Estimated by a model fitted to DFT

With surrogate r2SCAN+rVV10, we obtain for P6/mmm YCu5(10-10) on Im-3m Mo(110) a W_sep of 3.39 J m-2.